According to ML-r2SCAN+rVV10, the (100) surface of PbMo3O7 in P21/m has a surface energy of 0.56 J/m².

At the ML-r2SCAN level, the (130) surface of V5Ni in Cmcm shows an adsorption energy of NH3 by r2SCAN of -1.20 eV.